Machine-learning estimates, not calculations

We ran ML-estimated HSE06 on a complex of a Ca_Hf substitution and N in place of one O atom in polar orthorhombic HfO2 and found that its binding energy (positive if they attract) (Ca_Hf(-2) + N_O(+1) → Ca_Hf–N_O(-1)) is 0.66 eV.

We ran ML-predicted HSE06 on the F_C-Se_Si pair in 4H-SiC (remark: shallow levels aren't counted) and found that its thermodynamic +2/+1 level above the valence band is 1.44 eV.